Output of a DFT surrogate for real and hypothetical materials

With ML-DFT (r2SCAN), we obtain for Li3SrCaPN4 (space group P21) an εs of 13.8.

With ML-r²SCAN and HSE06, we obtain for Ba3Sc4O9 (space group R-3m, rhombohedral) an εs of 28.4.

With ML-r²SCAN and r²SCAN+rVV10, we obtain for Be3GeAs4S10 (space group P21/m, monoclinic) an εs of 11.7.

Calculations on BaGa2O4 (space group Cm, monoclinic) with ML-DFT (r2SCAN) yield an εs of 11.5.

With ML-DFT (r2SCAN), we obtain for NBiO4 (space group P2/c) an εs of 30.6.

Calculations on Na3NiRh3S8 (space group R-3m, rhombohedral) with ML-DFT (r2SCAN) yield an εs of 14.2.

With ML-DFT (r2SCAN), we obtain for CsBa2SiO4F (space group I4/mcm) an εs of 12.4.

Calculations on CaBi2PtO6 (space group R3, rhombohedral) with ML-DFT (r2SCAN) yield an εs of 32.7.

Calculations on ordered Ga0.25Al0.75Sb (space group P-43m, cubic) with ML-HSEsol yield an εs of 12.1.

Calculations on ZnWSiN4 (space group Pc) with ML-DFT (r2SCAN) yield an εs of 10.4.

With ML-r²SCAN+U and HSE06, we obtain for V5Mo2O19 (space group Pm, monoclinic) an εs of 29.8.

Calculations on ordered KSn3.5Ge1.5S6 (space group P21/c, monoclinic) with ML-DFT (r2SCAN) yield an εs of 25.8.

Calculations on Ba2HfIrO6 (space group Cmmm, orthorhombic) with ML-r²SCANh yield an εs of 23.6.

Calculations on Zn3In3Si6Te3P11 (space group R3m, rhombohedral) with ML-r²SCAN and r²SCAN+rVV10 yield an εs of 12.4.

Calculations on YReSeNF2 (space group P4/mnc, tetragonal) with ML-r²SCAN+rVV10 and HSE06 yield an εs of 17.3.

Calculations on SnCl4 (space group Cmmm, orthorhombic) with ML-r²SCAN+rVV10 and HSE06 yield an εs of 5.15.

With ML-hybrid DFT (HSE06), we obtain for SrLaCuS3 (space group Cmcm) an εs of 14.4.

With ML-PBEsol+U, we obtain for Ag3V(SO4)3 (space group P-1) an εs of 10.2.

With ML-hybrid DFT (HSE06), we obtain for CsYO2 (space group R-3m, rhombohedral) an εs of 18.0.

With ML-r²SCAN and r²SCAN+rVV10, we obtain for C11H17NO2 (space group P21, monoclinic) an εs of 3.62.

With ML-r²SCAN and r²SCAN+rVV10, we obtain for SnGeTe2 (space group P21/c) an εs of 34.2.

With ML-DFT (r2SCAN), we obtain for Sr5AcAlHf3Ge2O18 (space group P3, trigonal) an εs of 24.3.

Calculations on SrMgZn3P6 (space group Cm) with ML-DFT (r2SCAN) yield an εs of 16.3.

Calculations on KVOF3 (space group Pnma) with ML-r²SCAN+U and HSE06 yield an εs of 6.34.